Machine-learning estimates, not calculations

CuAu-type InGaAs2, complex of silicon substituting for gallium and a chlorine interstitial, an ordered alloy by estimated HSE06 => pair binding energy at total charge +2 -0.03 eV
ZB InP, As_In-Si_In complex by ML-estimated HSE06 => binding energy evaluated at the conduction band's bottom 0.19 eV
hexagonal BN, nearest-neighbor pair of N at a B site and a Ga atom occupying a B site by ML-HSE06 => charge-neutral pair binding energy 0.55 eV
rhombohedral LaAlO3 in R-3c, Ca_La-Y_La complex by surrogate HSE06 => defect-pair binding energy for Ca_La(0) + Y_La(+1) → Ca_La–Y_La(+1) 0.25 eV
monoclinic HfO2 in P21/c, S occupying one O site and the Cr interstitial side by side by surrogate HSE06 => association energy for S_O(0) + Cr_i(0) → S_O–Cr_i(0) 0.62 eV
4H-SiC in P63mc, S-on-C substitution paired with Au substituting for C at nearest-neighbour distance by ML-HSE06 => stabilization energy of the pair in Au_C(0) + S_C(+2) → Au_C–S_C(+2) 0.4 eV
orthorhombic Si2N2O, C-on-O substitution in the first coordination shell of the Ni interstitial by ML-estimated HSE06 => binding energy at E_F = the conduction band's bottom -0.16 eV
rutile SnO2, complex of a Nb_Sn substitution and P on the O site by surrogate HSE06 => binding energy for E_F pinned at the conduction band's bottom 0.83 eV
quartz-type GeO2, interstitial H next to interstitial H by estimated HSE06 => binding energy, neutral complex from neutral partners 3.37 eV
zinc-blende ZnTe, extra, interstitial carbon atom beside substitutional lanthanum on the zinc sublattice by estimated HSE06 => binding energy in the neutral charge state 1.6 eV
zinc-blende GaAs, Si atom occupying a Ga site paired with a Li_i interstitial by ML-predicted HSE06 => stabilization energy of the pair in Si_Ga(+1) + Li_i(+1) + 2 e⁻ → Si_Ga–Li_i(0) -0.13 eV
hexagonal La2O3 in P-3m1, As on La's site next to S on O's site by estimated HSE06 => energy released by the reaction As_La(+2) + S_O(+6) → As_La–S_O(+8) 0.22 eV
2H-MoS2, Ga_Mo-Zr_Mo complex by estimated HSE06 => neutral-state association energy 0.58 eV
monoclinic ZrO2 in P21/c, B replacing a Zr atom paired with Ba at a Zr site by surrogate HSE06 => stabilization energy of the pair in B_Zr(0) + Ba_Zr(0) → B_Zr–Ba_Zr(0) 2.14 eV
beta-Ga2O3 in C2/m, 1NN complex of the Ga_O substitutional defect with a single Se atom replacing O by ML-predicted HSE06 => binding energy (Fermi level at the host's own trapped hole's level) -2.1 eV
zinc-blende SiGe in F-43m, Zn_Ge substitutional defect with Sb occupying one Si site as its nearest neighbour, an ordered alloy by ML-estimated HSE06 => binding energy (positive if they attract) (Fermi level at the conduction band's bottom) 0.96 eV
B3 AlAs, interstitial Cr next to interstitial Fe by ML-predicted HSE06 => reaction energy gain for Cr_i(0) + Fe_i(0) → Cr_i–Fe_i(0) 0.54 eV
wurtzite ZnO, first-neighbour pair formed by C at an interstitial site and In on the Zn sublattice by estimated HSE06 => binding energy (positive if they attract) (Fermi level at the valence band's top) -1.21 eV
InGaZnO4 in P2/m, La occupying one Ga site and S substituting for O side by side, an ordered alloy by ML-predicted HSE06 => neutral complex dissociation energy 0.08 eV
bixbyite In2O3, H_i-Na_i pair by surrogate HSE06 => binding energy with the Fermi level at mid-gap -0.21 eV
alpha-quartz SiO2, nearest-neighbour configuration of interstitial Be and K substituting for Si by surrogate HSE06 => neutral-state association energy 9.27 eV
HfZrO4 in Pc, carbon substituting for hafnium paired with a Ge_Zr substitution, an ordered alloy by surrogate HSE06 => binding energy, neutral complex from neutral partners 0.77 eV
hexagonal GaN, complex of S replacing a N atom and Sb substituting for Ga by ML-HSE06 => binding energy at E_F = the conduction band's bottom -0.67 eV
diamond-cubic Ge in Fd-3m, Y_Ge-Li_i complex by ML-estimated HSE06 => binding energy (positive if they attract) (Y_Ge(-1) + Li_i(+1) → Y_Ge–Li_i(0)) 0.46 eV